Estimates for ideal, clean interfaces

| formula | theory | remark | work per unit area to separate the interface into two free surfaces [J/m²] |
|---|---|---|---|
| Pd (111) on CoPt (100) | ML-r2SCAN+rVV10 | - | 3.77 |
| P4/mmm TaRu(101) on Pm-3m Ba3SnO(111) | ML-r2SCAN+rVV10 | - | 2.26 |
| I-4 Ni3P(110) on Pm-3m LaMg(100) | ML-r2SCAN+rVV10 | - | 2.85 |
| Cmcm Hf3AlN(010) on Fm-3m SnTe(110) | ML-r2SCAN+rVV10 | this method failed a lab check: work of separation | 2.68 |
| LaCu2 (0001) on BaWO4 (101) | ML-r2SCAN+rVV10 | this method failed a lab check: work of separation | 0.74 |
| Na (111) on Ti (0001) | ML-r2SCAN+rVV10 | - | 1.24 |
| Mo3Si (110) on LiBr (100) | ML-r2SCAN+rVV10 | this method failed a lab check: work of separation | 0.78 |
| Ta2C (01-11) on NaBr (100) | ML-r2SCAN+rVV10 | this method failed a lab check: work of separation | 0.47 |